Values estimated by a neural network for known or invented materials (not simulated directly)

When a Cr dopant on an Al site (Cr_Al) in tetragonal iron trialuminide (FeAl₃) in P4₂/mnm, tetragonal is calculated with ML-r²SCAN with HSE06 band edges (remark: further charges may be stable), the trap level E_t − E_v (0/+1) is 0.40 eV.
We ran ML-DFT (PBEsol) on orthorhombic Li₈As₂Po in Immm, orthorhombic and found that its modulus of elasticity in shear is 26.4 GPa.
When monoclinic Li₆ThBiPd₄ in C2/m, monoclinic is calculated with ML-DFT (r2SCAN), the ħω_p is 3.26 eV.
When amorphous Si₁₈.₈B₁₅.₄Zn₂.₆O₆₃.₂ is calculated with ML-r²SCAN+rVV10 (remark: a learned potential made the glass), the Young's modulus is 43.4 GPa.
When Mg10Zn20Cu2Te27S4 in P1 is calculated with ML-r²SCAN+rVV10 (remark: without LO-TO splitting), the highest Γ-point phonon frequency is 332 cm⁻¹.
When the orthorhombic TmAlSc₂O₆ (013) surface in Pmc2₁, orthorhombic is calculated with ML-DFT (r2SCAN), the surface formation energy is 1.55 J/m^2.
We ran ML-hybrid DFT (HSE06) on the rhombohedral CuCrF₆ (01-12) surface in R-3, rhombohedral (from the bulk band edges) and found that its ionisation energy is 10.00 eV.
We ran ML-r²SCAN+rVV10 with HSE06 band edges on P63/mmc Tb(10-10) on I41/amd In2S3(001) (remark: this method failed a lab check; 4f levels left out) and found that its electron Schottky barrier is -0.03 eV.
When Pb(111) on BeO(11−20) (wurtzite structure) is calculated with ML-r²SCAN+rVV10 with HSE06 band edges, the electron Schottky barrier is 4.61 eV.
When CuPd(110) on HfO2(110) (polar orthorhombic hafnia structure) is calculated with ML-r²SCAN+rVV10 with HSE06 band edges, the electron Schottky barrier is 3.21 eV.
We ran ML-r²SCAN+rVV10 on amorphous LaNH (atomic ratio La:N:H = 49:33:18, 2.655 g/cc) (remark: a learned potential made the glass) and found that its Young's modulus is 85 GPa.
We ran ML-r²SCAN+rVV10 on amorphous Si62Ca22P16 oxide (remark: a learned potential made the glass) and found that its Young's modulus is 60 GPa.
We ran ML-r²SCAN+rVV10 on the monoclinic K₂CeS₃ (13-2) surface in C2/m, monoclinic (from the bulk band edges) and found that its ionisation energy is 5.12 eV.
We ran ML-r²SCAN+rVV10 with HSE06 band edges on a N dopant on a S site (N_S) in rhombohedral KNdS₂ in R-3m, rhombohedral (remark: further charges may be stable; 4f levels left out) and found that its trap level E_t − E_v (-1/0) is 0.98 eV.
When hexagonal Y₃Sc₃Bi₂Au in P-62m, hexagonal is calculated with ML-DFT (r2SCAN), the modulus of elasticity in shear is 39.1 GPa.
We ran ML-r²SCAN+rVV10 on amorphous SiTeSe (atomic ratio Si:Te:Se = 76:6:18) (remark: a learned potential made the glass) and found that its energy of formation is 0.03 eV/atom.
We ran ML-hybrid DFT (HSE06) on cubic AlMo₂Se₄ in Fd-3m, cubic and found that its estimated energy band gap is 0.41 eV.
When Ga in Cu at 400 K is calculated with ML-DFT (r2SCAN), the Gibbs energy of GB segregation is -0.23 eV.
We ran ML-DFT (r2SCAN) on the crystalline Ti₃AlC₄/a-ZrO₂ interface, interfacial oxygen 4.5 nm⁻² (remark: a learned potential made the glass; this method failed a lab check) and found that its effective gate work function φ_m,eff is 3.62 eV.
We ran ML-r²SCAN+rVV10 on trigonal CdReCl₆ in P-31c, trigonal and found that its estimated energy band gap is 1.86 eV.
We ran ML-r²SCAN+rVV10 on the IrO₂(100)–Sn(100) interface (remark: this method failed a lab check) and found that its W_sep is 2.37 J/m^2.
When triclinic Sc₄ZrAl₂ in P-1, triclinic is calculated with ML-DFT (r2SCAN), the formation energy from the elements is -0.27 eV/atom.
When GdTi3TeO6 in R3 is calculated with ML-r²SCAN+U, with HSE06's ε∞, the ε_s is 25.0.
We ran ML-r²SCAN+U on Mn3Fe2W(VO4)6 in P-1 and found that its formation energy from the elements is -2.22 eV/atom.